A fitted model's guesses for possibly hypothetical materials (not first-principles results).

[ML-HSE06 + SOC] junction between In0.3125Ga0.6875As0.625P0.375 and Al0.125Ga0.875N0.5Sb0.5 (substrate: In0.4375Al0.5625As0.375P0.625(001)) (remark: this method failed a lab check): valence-band offset (first layer minus the second layer) = -0.6 eV
[ML-r2SCAN] Ta2RuTe4 (tantalum ruthenium telluride) [P-1]: intrinsic resistivity at 300 K = 162 μΩ·cm
[ML-HSE06] GeO2 [P42/mnm], F on O's site (remark: further charges may be stable): (+1/0) donor level above the valence band = 3.8 eV
[ML-r2SCAN+rVV10] amorphous Mo48Sn31In21 oxide (remark: a learned potential made the glass): Young's modulus (Y) = 70 GPa
[ML-HSE06] Cu2UO2(AsO4)2 [C2/m], (001) surface, from the bulk band edges: ionisation energy = 8.6 eV
[ML-r2SCAN+U] Ca5La7Sc16Cr2Si2O48 [P1]: predicted band gap = 0.8 eV
[ML-r2SCAN+rVV10] P63/mmc Mg3BN3(10-10) on P-3m1 HfS2(0001) (remark: this method failed a lab check): separation work = 0.5 J/m²
[ML-r2SCAN] Ca dissolved in Al at 850 K: grain boundary segregation free energy = -1.1 eV
[an ML model of a calculation of effective masses (r2SCAN on HSE06's structure, without spin-orbit coupling)] Ba3WO6 (barium tungsten oxide) [Fm-3m]: average effective mass of holes = 3.2 m_0
[ML-r2SCAN] Mg-Rh-Al compound Mg2Rh2Al3 [C2/m]: modulus of rigidity = 53 GPa
[ML-r2SCAN] K2VSe3 [C2/m], (11-1) surface: ionisation energy = 4.1 eV
[ML-r2SCAN+rVV10 with HSE06 band edges] HfN(100) contact to GaTe monolayer (remark: this method failed a lab check): electron injection barrier = 0.4 eV
[ML-r2SCAN] amorphous SiO2/HfO2 with a mixed-oxide dipole layer (50% Po, 50% Y) (remark: a learned potential made the glass; this method failed a lab check; the HfO2 is largely crystalline): threshold voltage shift ΔVth = -0.74 V
[ML-HSE06] CsTiBr3 [C2/m], (100) surface, from the bulk band edges: ionisation energy = 4.5 eV
[ML-r2SCAN] NaSr2IrO6 (sodium strontium iridium oxide) [P2_1/c], neutral vacancy on the O sublattice (V_O), O-rich: ΔEf = 1.2 eV
[ML-r2SCAN+rVV10] P4/nmm LaCuOS(102) on Fm-3m CsF(110), fit 3 (remark: this method failed a lab check): separation work = 0.6 J/m²
[ML-r2SCAN+rVV10 with HSE06 band edges] R-3m SrSn2As2(0001) on Fm-3m ThO2(111) (remark: this method failed a lab check): electron injection barrier = 2.7 eV
[ML-r2SCAN] RhTiRuSe4 (rhodium titanium ruthenium selenide) [Cm]: free-carrier plasma frequency = 2.2 eV
[ML-r2SCAN+U and HSE06] Cr2S3 (chromium sulfide) [C2/c]: ion-clamped dielectric constant = 10
[an ML model of a learned potential] amorphous As87Al13 oxynitride with 19% N: specific mass = 3.8 g/cm³
[an ML model of the bands' velocities (r2SCAN, with PBEsol's spin-orbit correction)] NiIrVS4 (nickel iridium vanadium sulfide) [P-43m]: Drude plasma frequency calculated with r2SCAN = 1.4 eV
[ML-r2SCAN] Tl2PbSnF6 (thallium lead tin fluoride) [P1]: bulk modulus = 20 GPa
[ML-r2SCAN+rVV10] RbDyCdTe3 [Cmcm], (130) surface: surface energy γ = 0.4 J/m²
[ML-r2SCAN] La2AcWO6Cl3 [P2_1/m]: bulk modulus = 92 GPa